Approximate values from a learned model for possibly hypothetical materials (not calculations).

## Zr2FeTe2WSe14 (P-1)
ML-r2SCAN+rVV10 results
E_form: -0.57 eV per atom

## two-layer SrPS3 slab
ML-r2SCAN+rVV10 results
remark: this method failed a lab check
separation energy per unit area: 0.230 J/m²

## lanthanum metaphosphate (LaP3O9) (C222_1)
ML-r2SCAN results
electronic part of the relative permittivity at the r²SCAN level: 2.62

## Zr3Au in contact with AlAs(001)
ML-r2SCAN results
interfacial energy: 0.06 J/m²

## interface of Zn0.8125Mg0.1875O with Ga0.6875Al0.3125N, coherently strained to (10−10)-oriented GaN
ML-HSE06 with spin–orbit coupling results
remark: this method failed a lab check
conduction-band edge of Al0.3125Ga0.6875N above that of Mg0.1875Zn0.8125O: 0.43 eV

## body-centered cubic tantalum metal, dilute Hf solute
ML-r2SCAN results
E_sol relative to the pure solute element: 0.50 eV

## amorphous SiO2/HfO2 interface modified by an oxide layer of 75 at.% Eu and 25 at.% Gd on a cation basis
ML-r2SCAN results
remark: a learned potential made the glass; this method failed a lab check; the HfO2 is largely crystalline
threshold-voltage change (ΔVTH): -0.423 V

## NaVN2 (Pna2_1)
ML-r2SCAN results
bulk modulus B0: 76 GPa

## Co4InP3 (Pm)
ML-r2SCAN results
plasma frequency: 2.63 eV

## SrIn2O4 (Pnma)
ML-r2SCAN results
electronic part of the relative permittivity at the r²SCAN level: 4.18

## SrHfO3(001) (Pnma)/Hf2Te(100) (C2/m)
ML-r2SCAN+rVV10 results
remark: this method failed a lab check
work of separation per unit area: 1.51 J/m²

## Mg2MnCu2SbTe6 (I-42m)
ML-HSE06+D3 results
E_form: -0.40 eV per atom

## interface of β-Al0.25In0.25Ga1.5O3 with β-Al1.25In0.5Ga0.25O3, coherently strained to (−201)-oriented β-Al0.5Ga1.5O3
an ML model of a dielectric-dependent hybrid with spin–orbit coupling results
remark: this method failed a lab check
valence-band edge of β-Al0.25In0.25Ga1.5O3 above that of β-Al1.25In0.5Ga0.25O3: 0.01 eV

## Re(0001) on La2O3(0001) (A-type sesquioxide structure)
ML-r2SCAN+rVV10 results
remark: this method failed a lab check
interface separation energy: 1.34 J/m²

## Al2O3-SiO2-BaO glass (43.8 mol% SiO2 and 10.2 mol% BaO, balance Al2O3)
ML-r2SCAN results
remark: a learned potential made the glass
DC dielectric constant: 7.29

## Sr10Hf3Ge6Se14S12 (R3m), Ge on Hf's site
ML-r2SCAN+rVV10 with HSE06 band edges results
remark: further charges may be stable
(1+/0) level relative to the valence band maximum: 0.24 eV

## NbPt2 in contact with GaAs(001)
ML-r2SCAN results
interfacial energy: 1.09 J/m²

## Ba2HfSnO6 (Fm-3m)
ML-HSE06 results
estimated bandgap: 5.78 eV

## TlPbBr3 (R3c)
ML-r2SCAN+rVV10 results
conduction-band effective mass: 0.96 m0

## LiNb2O4N (Cmcm), (0 1 0)-oriented surface, from the bulk band edges
ML-HSE06 results
valence band maximum below the vacuum level: 7.51 eV

## Si0.67Ta0.26Y0.07O1.71N0.26 glass
an ML model of a learned potential results
volumetric mass density: 3.89 g/cm^3

## Ni72Hf24Y4 glass
ML-r2SCAN results
remark: a learned potential made the glass
formation energy per atom: -0.32 eV per atom

## SiSe (Cmc21), Si on Se's site
ML-r2SCAN+rVV10 with HSE06 band edges results
remark: further charges may be stable
(0/1−) level relative to the valence band maximum: 0.67 eV

## La0.32Y0.31Al0.28Sr0.09O1.06N0.26 glass
ML-r2SCAN+rVV10 results
remark: a learned potential made the glass
formation energy per atom: -3.11 eV per atom